{"formula": "InAg2Cu", "sg": "No. 123", "xc": "ML-DFT-r2SCAN", "unscreened Drude ħω_p [eV]": 8.56}
{"formula": "Mg3LiSe4", "sg": "No. 174", "xc": "ML-DFT-r2SCAN", "unscreened Drude ħω_p [eV]": 2.37}
{"formula": "Pb3Ni2Ca2", "sg": "No. 12", "xc": "ML-DFT-r2SCAN", "unscreened Drude ħω_p [eV]": 3.87}
{"formula": "La2MnIrN4", "sg": "I41/acd", "xc": "ML-DFT-r2SCAN", "unscreened Drude ħω_p [eV]": 2.24}
{"formula": "VSi6Sn3Rh6", "sg": "No. 48", "xc": "ML-DFT-r2SCAN", "unscreened Drude ħω_p [eV]": 2.82}
{"formula": "HfSbSe3", "sg": "No. 11", "xc": "ML-r2SCAN+rVV10", "unscreened Drude ħω_p [eV]": 2.14}
{"formula": "Y7Ge8W", "sg": "C2221", "xc": "ML-DFT-r2SCAN", "unscreened Drude ħω_p [eV]": 2.17}
{"formula": "Ca6Al6ZnPtAu4", "sg": "P3m1", "xc": "ML-DFT-r2SCAN", "unscreened Drude ħω_p [eV]": 4.13}
{"formula": "NiRh2Zr3", "sg": "No. 123", "xc": "ML-DFT-r2SCAN", "unscreened Drude ħω_p [eV]": 5.20}
{"formula": "CsRh2OCr2", "sg": "No. 123", "xc": "ML-DFT-r2SCAN", "unscreened Drude ħω_p [eV]": 2.82}
{"formula": "PdRh2Ba", "sg": "No. 166", "xc": "ML-r2SCAN+rVV10", "unscreened Drude ħω_p [eV]": 3.37}
{"formula": "La2CrAgN", "sg": "P4/mmm", "xc": "ML-DFT-r2SCAN", "unscreened Drude ħω_p [eV]": 3.29}
{"formula": "PdV5Te8", "sg": "F-43m", "xc": "ML-DFT-r2SCAN", "unscreened Drude ħω_p [eV]": 1.43}
{"formula": "GaZn3Pd4La2", "sg": "No. 115", "xc": "ML-DFT-r2SCAN", "unscreened Drude ħω_p [eV]": 4.22}
{"formula": "BaNi3P2", "sg": "C2/m", "xc": "ML-DFT-r2SCAN", "unscreened Drude ħω_p [eV]": 3.11}
{"formula": "FeCrMo", "sg": "No. 166", "xc": "ML-DFT-r2SCAN", "unscreened Drude ħω_p [eV]": 2.61}
{"formula": "Al3Ba8", "sg": "No. 2", "xc": "ML-DFT-r2SCAN", "unscreened Drude ħω_p [eV]": 1.08}
{"formula": "actinium dihydride", "sg": "No. 225", "xc": "ML-DFT-r2SCAN", "unscreened Drude ħω_p [eV]": 4.08}
{"formula": "RhAgSe4", "sg": "No. 12", "xc": "ML-DFT-r2SCAN", "unscreened Drude ħω_p [eV]": 1.73}
{"formula": "Cr2SbIr", "sg": "No. 123", "xc": "ML-DFT-r2SCAN", "unscreened Drude ħω_p [eV]": 3.70}
{"formula": "Al2Sn2Ag5", "sg": "No. 2", "xc": "ML-DFT-r2SCAN", "unscreened Drude ħω_p [eV]": 5.62}
{"formula": "Sn4In2Sr3", "sg": "No. 12", "xc": "ML-DFT-r2SCAN", "unscreened Drude ħω_p [eV]": 1.73}
{"formula": "Al3Y3Si", "sg": "No. 44", "xc": "ML-DFT-r2SCAN", "unscreened Drude ħω_p [eV]": 3.24}
{"formula": "AuFeLaSi2", "sg": "No. 119", "xc": "ML-DFT-r2SCAN", "unscreened Drude ħω_p [eV]": 2.68}
{"formula": "YCu4U", "sg": "No. 216", "xc": "ML-DFT-r2SCAN", "unscreened Drude ħω_p [eV]": 2.42}
{"formula": "CoCaGe4", "sg": "No. 51", "xc": "ML-DFT-r2SCAN", "unscreened Drude ħω_p [eV]": 3.53}
{"formula": "CaAlAg8Ge8N8", "sg": "R3m", "xc": "ML-DFT-r2SCAN", "unscreened Drude ħω_p [eV]": 2.65}
{"formula": "RuSb", "sg": "No. 221", "xc": "ML-DFT-r2SCAN", "unscreened Drude ħω_p [eV]": 5.92}
{"formula": "BeSc6Te5", "sg": "No. 12", "xc": "ML-r2SCAN+rVV10", "unscreened Drude ħω_p [eV]": 2.62}
{"formula": "Ir3NiCoTa3", "sg": "No. 97", "xc": "ML-DFT-r2SCAN", "unscreened Drude ħω_p [eV]": 2.84}
{"formula": "In2AsS", "sg": "No. 166", "xc": "ML-DFT-r2SCAN", "unscreened Drude ħω_p [eV]": 5.72}
{"formula": "PtCu2", "sg": "P-3m1", "xc": "ML-DFT-r2SCAN", "unscreened Drude ħω_p [eV]": 7.11}